Properties predicted by machine learning for known or invented materials:

formula  symmetry  system  functional  remark  result
O5Sc3  No. 15  -  ML-r²SCAN  -  G 73 GPa
O8PdS2Sr  No. 148  Pd–Sr exchange defect, charge: 0  ML-r²SCAN  -  close anti-site pair energy 2.96 eV
DyF4Rb  No. 143  temperature: 300  ML-r²SCAN  -  Tr(κL)/3 of the isotopically pure material at 300 K (BTE, r2SCAN functional) 2.03 W/m·K
1L-MoS2 covered by amorphous Ta0.8Zr0.2O2.4  -  -  ML-r²SCAN with hybrid band edges  a learned potential made the glass; this method failed a lab check  CBM of Ta0.8Zr0.2O2.4 relative to MoS2 1.21 eV
Pd3AuSn  C2/c  Au migration by the interstitial mechanism, path: the easiest  ML-r²SCAN on a learned potential's paths  -  barrier height for migration 0.35 eV
Ge2LaO12Sn2Ta  No. 15  -  ML-r²SCAN+U and HSE06  -  static dielectric constant ε0 15.5
Cu4InZr  No. 216  -  ML-r²SCAN  -  predicted band gap 0.00 eV
(211) AlBiTa6 surface  No. 200  -  ML-r²SCAN  -  γ_surf 1.92 J/m2